PbHf$_{0.25}$Ti$_{0.75}$O$_{3}$/Ca$_{0.5}$Pb$_{0.5}$Sn$_{0.25}$Ti$_{0.75}$O$_{3}$, strained to LaScO$_{3}$ (001); an ML model of a dielectric-dependent hybrid + spin-orbit coupling (remark: this method failed a lab check); E$_{v}$(PbHf$_{0.25}$Ti$_{0.75}$O$_{3}$) - E$_{v}$(Ca$_{0.5}$Pb$_{0.5}$Sn$_{0.25}$Ti$_{0.75}$O$_{3}$): -0.04 eV
β-Al$_{1.5}$In$_{0.25}$Ga$_{0.25}$O$_{3}$/β-Al$_{0.75}$In$_{0.25}$GaO$_{3}$, strained to β-Ga$_{2}$O$_{3}$ (010); an ML model of a dielectric-dependent hybrid + spin-orbit coupling (remark: this method failed a lab check); E$_{v}$(β-Al$_{1.5}$In$_{0.25}$Ga$_{0.25}$O$_{3}$) - E$_{v}$(β-Al$_{0.75}$In$_{0.25}$GaO$_{3}$): -0.21 eV
SrHfO$_{3}$/Sr$_{0.5}$Pb$_{0.5}$Hf$_{0.75}$Ge$_{0.25}$O$_{3}$, strained to KTaO$_{3}$ (001); an ML model of a dielectric-dependent hybrid + spin-orbit coupling (remark: this method failed a lab check); E$_{v}$(SrHfO$_{3}$) - E$_{v}$(Sr$_{0.5}$Pb$_{0.5}$Hf$_{0.75}$Ge$_{0.25}$O$_{3}$): -1.19 eV
KNb0.75Sb0.25O3/CaHfO3 on NaTa0.5Nb0.5O3(001); an ML model of a dielectric-dependent hybrid + spin-orbit coupling (remark: this method failed a lab check); E$_{v}$(KNb$_{0.75}$Sb$_{0.25}$O$_{3}$) - E$_{v}$(CaHfO$_{3}$): -0.08 eV
BaSn$_{0.75}$Ti$_{0.25}$O$_{3}$/BaSn$_{0.25}$Ti$_{0.75}$O$_{3}$, strained to BaSn$_{0.25}$Ti$_{0.75}$O$_{3}$ (001); an ML model of a dielectric-dependent hybrid + spin-orbit coupling (remark: this method failed a lab check); E$_{v}$(BaSn$_{0.75}$Ti$_{0.25}$O$_{3}$) - E$_{v}$(BaSn$_{0.25}$Ti$_{0.75}$O$_{3}$): -0.32 eV
K0.5Na0.5SbO3/Sr0.5Pb0.5ZrO3 on KNbO3(001); an ML model of a dielectric-dependent hybrid + spin-orbit coupling (remark: this method failed a lab check); E$_{v}$(K$_{0.5}$Na$_{0.5}$SbO$_{3}$) - E$_{v}$(Sr$_{0.5}$Pb$_{0.5}$ZrO$_{3}$): -1.44 eV
Ba$_{0.5}$Pb$_{0.5}$SnO$_{3}$/Sr$_{0.5}$Ca$_{0.5}$Zr$_{0.25}$Sn$_{0.75}$O$_{3}$, strained to Ba$_{0.5}$Pb$_{0.5}$TiO$_{3}$ (001); an ML model of a dielectric-dependent hybrid + spin-orbit coupling (remark: this method failed a lab check); E$_{v}$(Ba$_{0.5}$Pb$_{0.5}$SnO$_{3}$) - E$_{v}$(Sr$_{0.5}$Ca$_{0.5}$Zr$_{0.25}$Sn$_{0.75}$O$_{3}$): 0.76 eV
BaTi$_{0.5}$Ge$_{0.5}$O$_{3}$/CaSn$_{0.5}$Ge$_{0.5}$O$_{3}$, strained to SrHf$_{0.25}$Ti$_{0.75}$O$_{3}$ (001); an ML model of a dielectric-dependent hybrid + spin-orbit coupling (remark: this method failed a lab check); E$_{v}$(BaTi$_{0.5}$Ge$_{0.5}$O$_{3}$) - E$_{v}$(CaSn$_{0.5}$Ge$_{0.5}$O$_{3}$): 0.63 eV